Formula, Space group, Case, Method, Phonon frequency below which 90% of the heat is carried [cm-1]
MgIn₂Se₄, R-3m, at T = 300 K, ML-r²SCAN+rVV10, 80
ordered Hg₀.₅Cd₀.₅Te, Pmn2₁, at T = 300 K, ML-r²SCAN+rVV10, 73.1
Sc₂GaN₃, Cmc2₁, at T = 300 K, ML-r2SCAN, 226
CaGa₂O₄, Fd-3m, at T = 300 K, ML-r2SCAN, 209